crystal & method & remark & energy of formation (E_form) [eV/atom] \\
\hline
amorphous Ga–Ge–Si–Te (11 at.% Ga, 32 at.% Ge, 14 at.% Si and 43 at.% Te) & ML-r2SCAN+D3 & a learned potential made the glass & 0.0 \\
amorphous As–Sb–Te–S (17 at.% As, 18 at.% Sb, 53 at.% Te and 12 at.% S) & ML-r2SCAN+D3 & a learned potential made the glass & 0.0 \\